Estimates, from a fitted model

Each compound, then its ML-estimated volume per atom [Å³ per atom]
Al2PdBr8: 32
ZnFe0.86Nb0.14O3: 10.4
HoInNi2 (Fm-3m): 16.9
Ce3AgH4O7: 12.1
Cs3Gd2Br9: 37
Ca5WO8: 13.1
SmPS: 21
SrSc2P2Cl2O8: 14.8